Surrogate-model predictions

estimated r2SCAN+rVV10 run on Ti5Si3 (0001)/A15 W (111) stack finished: work per unit area to separate the interface into two free surfaces = 5.72 J m-2